# Neural-network predictions (not first-principles results)

[ML-r2SCAN+rVV10 with HSE06 band edges] P4/nmm BiOCl(001) on I-42d ZnGeP2(100): barrier height for holes going from BiOCl to ZnGeP₂ = -2.7 eV
[ML-r2SCAN+rVV10 with HSE06 band edges] Ca₂Ta₂O₇ (100)/TiO₂ (100) [P4₂/mnm] junction: barrier height for holes going from Ca₂Ta₂O₇ to TiO₂ = 1.4 eV
[ML-r2SCAN+rVV10 with HSE06 band edges] LiC (101)/cubic C (110) junction: barrier height for holes going from LiC to C = -1.0 eV
[ML-r2SCAN+rVV10 with HSE06 band edges] Ba₅Ta₄O₁₅ (0001)/CaO (100) junction, lattice match 2: barrier height for holes going from Ba₅Ta₄O₁₅ to CaO = -1.3 eV